# Machine-learning estimates for materials that may not exist (not calculations)

With ML-r2SCAN+U, we obtain for WInLa$_2$Te$_6$ (P2$_1$/c) a C$_{66}$ of 28.1 GPa. With ML-r2SCAN, we obtain for Sn$_3$AlLa$_3$ (C2/m) a C$_{66}$ of 33.8 GPa. Calculations on GaSr$_3$P$_3$ (Cmce) with ML-r2SCAN+rVV10 and r2SCAN yield a C$_{66}$ of 28.7 GPa. With ML-r2SCAN, we obtain for Y$_2$MgGeIrW$_3$ (P2/m) a C$_{66}$ of 70.8 GPa.